## tetragonal K₁₂Li₃V₃Cl₁₆F₈ (P4̄m2)
ML-r²SCAN+U results
effective mass of electrons: 38 mₑ

## orthorhombic BaIn₂NiO₅ (Pnma)
ML-r²SCAN results
effective mass of electrons: 0.32 mₑ

## triclinic Sr₂Zn₇F₁₈ (P1̄)
ML-r²SCAN results
effective mass of electrons: 0.50 mₑ

## trigonal YTiTaO₆ (P3̄1c)
ML-r²SCAN results
effective mass of electrons: 5.2 mₑ

## monoclinic K₂PbO₃ (C2/c)
ML-r²SCAN results
effective mass of electrons: 0.47 mₑ

## monoclinic VIrF₅ (C2/m)
ML-r²SCAN+U results
effective mass of electrons: 3.2 mₑ

## trigonal Ca₆Y₂O₉ (P3̄1m)
ML-r²SCAN results
effective mass of electrons: 0.77 mₑ

## trigonal MnThSe₃ (P3₁)
ML-r²SCAN results
effective mass of electrons: 2.40 mₑ

## monoclinic SnTi₅O₁₂ (C2)
ML-r²SCAN+U results
effective mass of electrons: 2.04 mₑ

## cubic TiPdGe (F4̄3m)
ML-r²SCAN results
effective mass of electrons: 0.95 mₑ

## orthorhombic Sm₂MnHfO₆ (Cmc2₁)
ML-r²SCAN+U results
effective mass of electrons: 0.74 mₑ

## Na2TlBiCl6 (R3)
ML-r²SCAN+rVV10 results
effective mass of electrons: 1.77 mₑ

## orthorhombic Ca₂HfO₄ (Pccn)
ML-r²SCAN results
effective mass of electrons: 0.77 mₑ

## trigonal NaLiMgSe₂ (P3m1)
ML-r²SCAN+rVV10 results
effective mass of electrons: 0.242 mₑ

## NaIrPbH6 (Amm2)
ML-r²SCAN results
effective mass of electrons: 0.45 mₑ

## monoclinic AgAlTeSe (Cc)
ML-r²SCAN+rVV10 results
effective mass of electrons: 0.161 mₑ

## Li2BiSbSe2S2 (P63mc)
ML-r²SCAN results
effective mass of electrons: 0.29 mₑ

## orthorhombic YScO₃ (Pnma)
ML-r²SCAN results
effective mass of electrons: 2.47 mₑ

## C22H44N2O4 (P-1)
ML-r²SCAN results
effective mass of electrons: 6.1 mₑ

## monoclinic HgBe₄TeSe₃ (Cm)
ML-r²SCAN results
effective mass of electrons: 0.42 mₑ

## triclinic Pb₁₁H₉NO₄ (P1̄)
ML-r²SCAN+rVV10 results
effective mass of electrons: 0.45 mₑ

## trigonal AgGa(SeO₄)₂ (P3̄)
ML-r²SCAN results
effective mass of electrons: 0.44 mₑ

## hexagonal SrHf₇Ni₂MoW₂O₂₁ (P6₃mc)
ML-r²SCAN results
effective mass of electrons: 10.8 mₑ

## monoclinic Ag₂TcCl₆ (C2/c)
ML-r²SCAN+rVV10 results
effective mass of electrons: 6.6 mₑ